ML estimates for possibly hypothetical materials (not calculations)

crystal, space group, method, result
orthorhombic Co3Fe7Ni2Si14Sr6, Cmm2, ML-r²SCAN, C33 148 GPa
Ca4AsPO, I4mm, ML-r²SCAN, energy distance from the lowest conduction band to the next 0.65 eV
monoclinic AgIn5Te8, C2, ML-r2SCAN+SOC, spin-splitting coefficient αCB 0.3489 eV Å
tetragonal EuGa2Zn2, P4/nmm, ML-r²SCAN, maximum local spin magnetic moment μ_spin within a sphere 6.91 Bohr magnetons